Please note that all values here are machine-learned estimates of the indicated method's results, not actual calculations or measurements. Some random noise has been added.

The pair binding energy (energy of the isolated neutral defects minus that of the neutral pair) obtained with estimated HSE06 for an interstitial Co atom paired with a substitutional Nb atom at nearest-neighbour distance in diamond is about 2.3 eV.
What does estimated r2SCAN give for the work of separation (relaxed, with the impurity staying on whichever surface gives the lower energy) of ZrO2(001) (tetragonal zirconia structure) coated with Pt(111), with O at 12.9 atoms per nm² at the boundary (remark: not checked against measurements)? about 0.11 J/m².
We report the estimated r2SCAN dopant segregation energy for an interface between amorphous La0.8Si0.2O1.6 and Si(001) containing the Se_Si substitutional defect (remark: an idealized interface; a learned potential made the glass) as about -0.5 eV.
The predicted work of adhesion (energy per area to part the interface into relaxed surfaces, leaving the impurity where the energy is lower) for the Ag(111)-on-wolframite-type InTaO4(010) interface carrying S at 11.4 atoms per nm² (remark: not checked against measurements), using estimated r2SCAN, is 0.13 J/m2.
In the case of the complex formed when a single Na interstitial joins the vacancy-centred Al2V cluster in Si (Fd-3m), the neutral-interstitial binding energy from estimated HSE06 is about 1.3 eV.
Note that the estimated r2SCAN segregation energy (minimum dopant energy over interface sites minus its energy within the semiconductor) for amorphous Y0.8Sr0.2O1.4 on Si(001) with As on the Si sublattice at the interface (remark: an idealized interface; a learned potential made the glass) is -0.3 eV.
When Ni at an interstitial site at the interface of Ge(001) with an overlayer of amorphous TiO2 (remark: an idealized interface; a learned potential made the glass) is treated with estimated r2SCAN, the interfacial segregation energy is -0.2 eV.
